README: all listed values are machine-learned estimates of what the stated method would give and should not be cited as calculations or measurements. Some random noise has been added.

Within surrogate HSE06, the pair binding energy for substitutional N on the S site paired with one Ta atom in place of a host Mo atom at nearest-neighbour distance in monolayer MoS2 (remark: all defects neutral) comes to about 1.1 eV.
For reference, the surrogate HSE06 binding energy (separated minus paired, all defects neutral) for the nearest-neighbour pair of a vacant N site and the Cd-on-N substitution in Si2N2O (Cmc21) is about 2.1 eV.
Based on surrogate HSE06, the trapping energy (energy released when the neutral cluster binds one more neutral interstitial) for the Cl interstitial attached to a cluster of four Te substituted next to a vacancy in germanium is estimated at 1.04 eV.
System: a pair of adjacent defects in SiGe comprising Co substituting for Ge and one P atom in place of a host Si atom; functional: surrogate HSE06; pair binding energy (neutral charge states, negative if unbound): 1.70 eV.
Entry for a complex of Cl occupying one O site and Si at a site normally held by O at nearest-neighbour separation in SnO2: surrogate HSE06 complex binding energy (sum of the two neutral formation energies minus that of the neutral pair) = 0.0 eV.
Note that the surrogate r2SCAN segregation energy (minimum dopant energy over interface sites minus its energy within the semiconductor) for In substituting for Ge in the interfacial region of YSb (rock salt)/Ge(001) (remark: an idealized interface) is -1.29 eV.
